ML-DFT (r2SCAN) predicts that a ReY/Al<sub>2</sub>O<sub>3</sub> gate stack, interfacial oxygen 2 nm⁻² (remark: a learned potential made the glass) has a unrelaxed work of separation of 3.24 J/m².